NaSm3GeS7 in I-4 was studied in ML-r2SCAN meta-GGA, where its electronic polarizability equals 41.5 Å³ per formula unit.